triclinic MgCa2SrSi2O8 [No. 2], vacant Si site (Va_Si) by ML-HSE06 (remark: further charges may be stable) → trap level Et − Ev (0/1+) 1.83 eV
Ba2In2O5 [Ima2], Ni on In's site by ML-DD-RSH-CAM (remark: further charges may be stable) → trap level Et − Ev (0/1+) 0.23 eV